# Values estimated by a neural network for materials that may not exist (not calculations)

crystal & space group & case & method & result \\
\hline
BaSr8Ca4 & I4/m & neutral Sr vacancy, Sr-rich & ML-r²SCAN & formation energy 0.82 eV \\
Ca₃LuN & Pm3̄m & Caᵢ diffusion, ion charge: 2, path: the easiest & ML-HSE06 on a learned potential's paths & migration barrier 0.17 eV \\